formula & space group & system & functional & remark & result \\
\hline
Ta(110) on BaF2(111) (fluorite structure) & - & - & ML-r²SCAN+rVV10 & this method failed a lab check & work of separation 0.71 J/m² \\
Pd₁₅S₆I₆Cl₂O₂₅ & P2, no. 3 & - & ML-DFT (r2SCAN) & - & hole mass 3.02 m_e \\
Sr₅V₃O₁₃(10-10) surface & P-6, no. 174 & - & ML-r²SCAN+rVV10 & - & surface energy 0.85 J/m² \\
Rb₂AlZn₁₅PSe₁₆ & Imm2, no. 44 & temperature: 300 & ML-r²SCAN+rVV10 & - & mean lattice thermal conductivity with one isotope of each element at 300 K by the Boltzmann equation in r2SCAN 1.51 W/(m K) \\
P21/c SrNb2O6(010) on P63/mmc MoTe2(0001) & - & - & ML-r²SCAN+rVV10 & this method failed a lab check & work of separation 0.37 J/m² \\
a-GaZrSe (atomic ratio Ga:Zr:Se = 42:8:50) & - & - & ML-r²SCAN+rVV10 & a learned potential made the glass & density 4.99 g/cm³ \\
SiC₂N₄(111) (Pn-3m) with a FePt(101) (P4/mmm) overlayer & - & - & ML-r²SCAN+rVV10 & this method failed a lab check & work of separation 1.29 J/m² \\
InSe(0001) (R3m)/CsBr(110) (Pm-3m) interface, lattice match 2 & - & - & ML-r²SCAN+rVV10 with HSE06 band edges & - & valence offset (film less substrate) 0.68 eV \\
Ag3Tc on amorphous ZrO2 & - & - & ML-DFT (r2SCAN) & a learned potential made the glass & unrelaxed work of separation 0.60 J/m² \\
Li₂MnPtS₄ & Pna2₁, no. 33 & - & ML-DFT (r2SCAN) & - & hole mass 3.4 m_e \\
Lu₂O₃(100) (Ia-3)/AgGaTe₂(101) (I-42d) interface & - & - & ML-r²SCAN+rVV10 with HSE06 band edges & - & valence offset (film less substrate) -2.43 eV \\
Li2TcI6 & P-31m & (11-20) surface & ML-r²SCAN+rVV10 & - & surface energy 0.21 J/m² \\
R-3m Sb2Te3(0001) on Fd-3m Si(110) & - & - & ML-r²SCAN+rVV10 with HSE06 band edges & - & valence offset (film less substrate) 0.41 eV \\
SrYCuGe₃ & Fmmm, no. 69 & - & ML-DFT (r2SCAN) & - & plasma frequency 3.23 eV \\
MoIr₃ on a β-Ga₂O₃(001) substrate & - & - & ML-r²SCAN with HSE06 band edges & this method failed a lab check & electron barrier 0.85 eV \\
LaAlO₃(100) (Pm-3m)/Sc₂Se₃(001) (Fddd) interface & - & - & ML-r²SCAN+rVV10 with HSE06 band edges & - & valence offset (film less substrate) -2.36 eV \\
GeSiAs₂ & P6₃mc, no. 186 & - & ML-hybrid DFT (HSE06) & - & estimated band gap 0.88 eV \\
KBi3S4 & C2/m & - & ML-optB86b-vdW & - & energy of formation -0.53 eV per atom \\
RhSCl(21-30) surface & P6₃mc, no. 186 & - & ML-r²SCAN+D4 & - & ionization potential 5.95 eV \\
K₂Ca₂USe₆ & C2/m, no. 12 & U vacancy & ML-DD-RSH-CAM & further charges may be stable & transition level above valence band (+1/0) 1.34 eV \\
two-layer NbFeTe₂ & - & - & ML-r²SCAN+rVV10 & this method failed a lab check & work of separation 0.356 J/m² \\
a-AsTe (atomic ratio As:Te = 11:89) & - & - & ML-r²SCAN+D3 & a learned potential made the glass & formation energy 0.12 eV/atom \\
Nb3TeBr7 & P3m1 & - & ML-r²SCAN and r²SCAN+rVV10 & - & static permittivity 8.0 \\
CsAgHgSe₂ & Cmme, no. 67 & at 300 K & ML-r²SCAN+rVV10 & - & isotopically pure lattice thermal conductivity 0.39 W/(m K) \\
Hf₅Ge₃N & P6₃/mcm, no. 193 & - & ML-DFT (r2SCAN) & - & plasma frequency 2.74 eV \\
Zr₂Fe₅B₄(111) surface & Fmmm, no. 69 & - & ML-DFT (r2SCAN) & - & surface energy 2.57 J/m² \\
Er on a Cd₂SeTe(110) substrate & - & - & ML-r²SCAN with HSE06 band edges & this method failed a lab check; 4f levels left out & electron barrier -0.36 eV \\
Sc2S3 & Fddd & Mn on Sc's site & ML-r²SCAN with HSE06 band edges & further charges may be stable & transition level above valence band (+1/0) 0.68 eV \\
Ca₄RuO₆(11-23) surface & R-3c, no. 167 & - & ML-r²SCAN+rVV10 & - & ionization potential 3.07 eV \\
copper (Cu) & - & dilute Pd solute & ML-DFT (r2SCAN) & - & heat of solution from its element -0.33 eV \\
Al0.0625Ga0.9375N/In0.375Ga0.625N on In0.0625Al0.9375N(0001) & - & - & ML-HSE06 + spin-orbit coupling & this method failed a lab check & electron barrier from the first layer into the second -1.07 eV \\
MoNi₃ on a CdZnTe₂(110) substrate & - & - & ML-r²SCAN with HSE06 band edges & this method failed a lab check & electron barrier 0.46 eV \\